The (001) surface plane of Y4O9Bi2 [No. 4] (from the bulk band edges) was studied in ML-r²SCAN, where its valence band maximum below the vacuum level equals 4.8 eV.
Within ML-r²SCAN, the (01-18) surface plane of Sr2RbAsI2 [No. 166] (from the bulk band edges) is found to have a valence band maximum below the vacuum level of 3.7 eV.
Within ML-HSE, the (001) surface plane of SmY3Se6 (samarium yttrium selenide) [No. 11] (from the bulk band edges) (remark: 4f levels left out) is found to have a valence band maximum below the vacuum level of 5.3 eV.
Within ML-HSE, the (10-12) surface of Mg2PO3 [P-3m1] (from the bulk band edges) is found to have a valence band maximum below the vacuum level of 3.9 eV.
The (20-1) surface plane of ordered Sr0.8Ca0.2O [No. 12] (from the bulk band edges) was studied in ML-HSE, where its valence band maximum below the vacuum level equals 4.7 eV.
Within ML-HSE, the (100) surface of NaTlF4 [I4/mcm] (from the bulk band edges) is found to have a valence band maximum below the vacuum level of 10.7 eV.
Within ML-HSE, the (010) surface of Sr2Ta2Zn2CoO10 [Cmcm] (from the bulk band edges) is found to have a valence band maximum below the vacuum level of 6.2 eV.
Within ML-HSE, the (10-17) surface of SrZrN2 [R-3m] (from the bulk band edges) is found to have a valence band maximum below the vacuum level of 2.6 eV.
Within ML-HSE, the (11-1) surface plane of AgBiI4O12 [No. 9] (from the bulk band edges) is found to have a valence band maximum below the vacuum level of 6.9 eV.
The (12-32) surface plane of CoTiF6 (cobalt titanium fluoride) [No. 148] (from the bulk band edges) was studied in ML-HSE, where its valence band maximum below the vacuum level equals 9.0 eV.
Within ML-HSE, the (110) surface plane of Ni2K2Si2O7 [No. 12] (from the bulk band edges) is found to have a valence band maximum below the vacuum level of 6.0 eV.
The (101) surface plane of Li3Ce2YSe6 (lithium cerium yttrium selenide) [No. 12] (from the bulk band edges) was studied in ML-r²SCAN+rVV10, where its valence band maximum below the vacuum level equals 4.0 eV.
The (20-1) surface of SmAgSe2 [P21/c] (from the bulk band edges) was studied in ML-HSE (remark: 4f levels left out), where its valence band maximum below the vacuum level equals 5.6 eV.
Within ML-r²SCAN, the (001) surface plane of Ga2AlP3 (gallium aluminum phosphide) [No. 119] (from the bulk band edges) is found to have a valence band maximum below the vacuum level of 5.2 eV.
Within ML-HSE, the (310) surface plane of BaPSi2O7 [No. 87] (from the bulk band edges) is found to have a valence band maximum below the vacuum level of 7.3 eV.
The (001) surface plane of ordered Ba4.5Ca1.5ScF15 [No. 113] (from the bulk band edges) was studied in ML-r²SCAN, where its valence band maximum below the vacuum level equals 6.8 eV.
Within ML-HSE, the (10-2) surface of Cu5O2(ScO4)2 [P-1] (from the bulk band edges) is found to have a valence band maximum below the vacuum level of 7.2 eV.
Within ML-HSE, the (0001) surface of InAlIrO6 [P-31c] (from the bulk band edges) is found to have a valence band maximum below the vacuum level of 7.7 eV.
Within ML-r²SCAN+rVV10, the (101) surface plane of Li2NaPS4 [No. 121] (from the bulk band edges) is found to have a valence band maximum below the vacuum level of 5.2 eV.
The (001) surface plane of AgSrTeF [No. 129] (from the bulk band edges) was studied in ML-HSE, where its valence band maximum below the vacuum level equals 5.3 eV.
The (103) surface plane of C24H40N2Si2 [No. 2] (from the bulk band edges) was studied in ML-r²SCAN, where its valence band maximum below the vacuum level equals 4.8 eV.
Within ML-r²SCAN+U, the (010) surface of YWO4 [C2/c] (from the bulk band edges) is found to have a valence band maximum below the vacuum level of 5.4 eV.
The (100) surface plane of caesium lanthanum sulfate (CsLa(SO4)2) [No. 14] (from the bulk band edges) was studied in ML-r²SCAN, where its valence band maximum below the vacuum level equals 7.0 eV.
Within ML-HSE, the (123) surface plane of BaK2SnS4 (barium potassium tin sulfide) [No. 23] (from the bulk band edges) is found to have a valence band maximum below the vacuum level of 5.6 eV.